Estimates, from a fitted model

Columns: ML-estimated formation enthalpy per atom [eV/atom]; ML-estimated thermal conductivity [W/(m K)]; ML-estimated volume per atom [Å³ per atom]
Ni$_{0.74}$Ge$_{0.26}$ = -0.28, 5.3, 11.4
W$_8$O = -0.17, 25.0, 14.8
C2/m PrMoO$_4$Cl = -2.68, 2.57, 17.1
Hf$_6$C$_5$ = -1.07, 35.3, 13.4
CuAsH$_3$S$_5$ = -0.18, 1.83, 17.6
Nb$_3$Ga$_{11}$ = -0.29, 18.9, 16.3
Rb$_2$ReBr$_6$ = -1.23, 0.65, 32
LaIr = -0.65, 22.4, 23
Si$_2$Pt = -0.44, 30.1, 15.5
P$\bar{3}$m1 Si$_2$Pd = -0.31, 30.3, 15.4
TaSi$_3$ = -0.39, 25.1, 14.5
CoB2 = -0.19, 40.4, 7.5
Pnma MoI6 = -0.17, 0.90, 38
P2/c NbFeS$_4$ = -0.86, 5.6, 18.4
Ba$_2$Na$_3$Br$_3$O$_2$ = -2.31, 1.08, 24
Li3Si2PHg4O12 = -1.95, 1.59, 12.2
Ni0.997Cd0.003O = -1.24, 25.9, 9.1
TlAs$_{0.7}$La$_{0.3}$F$_6$ = -2.51, 0.67, 16.4
YSn2TeI5 = -0.88, 0.451, 38
EuBr$_3$ = -2.03, 1.14, 30
Pm$\bar{3}$m LaAl$_{1.9}$Zn$_{1.1}$ = -0.46, 23.7, 22
Si3Te = -0.07, 6.6, 23
BiO$_{0.38}$Se$_{0.62}$I = -0.59, 0.64, 29